These calculated values have been blurred a little, so none is exact.

For a system consisting of the Al₀.₂₅Ga₀.₇₅N/GaN(0001) heterojunction, the approximate HSE06 conduction band offset (Al0.25Ga0.75N less GaN) is 0.3 eV.
The value we adopt for the approximate HSE06 energy relative to the main interface site (in place of As, in the interior of GaAs) of substitutional Te on the As site at the Al₀.₅Ga₀.₅As/GaAs(001) interface (1.56×10¹⁴ per cm²) is -0.1 eV.
For an amorphous Ti₀.₅₀Si₀.₅₀ contact on Si (sample 19) with Sn in place of the Si atom at site 11 in the film (adjacent to 8 Ti and 1 Si), approximate r2SCAN (VASP, relaxed, spin orbit: False) gives the shift of the electron barrier as about 0.1 eV.
With the approximate r²SCAN functional, the solute-vacancy binding energy (positive if they attract) for Mo-vacancy-assisted migration of Mo-site Zr in Mo works out to about 0.17 eV.
